Surrogate-model predictions

Calculations on the Be_{Zn}–Na_{Zn} complex in indium gallium zinc oxide (P2/m, monoclinic) (long-range-ordered alloy) with ML-estimated hybrid DFT (HSE06) (remark: shallow levels aren't counted) yield a trap depth E_c − E_t (+1/0) of 2.66 eV. Calculations on the Be_{Al}–Si_{N} complex in wurtzite aluminium nitride with estimated hybrid DFT (HSE06) (remark: shallow levels aren't counted) yield a trap depth E_c − E_t (0/−1) of 2.69 eV. Calculations on Sc on Si's site next to interstitial Cl in 4H-SiC (P63mc) with estimated hybrid DFT (HSE06) (remark: shallow levels aren't counted) yield a trap depth E_c − E_t (0/−2) of 0.33 eV. Calculations on C on Ga's site next to interstitial H in zinc-blende GaP (F-43m) with ML-hybrid DFT (HSE06) (remark: shallow levels aren't counted) yield a trap depth E_c − E_t (+2/0) of 1.67 eV.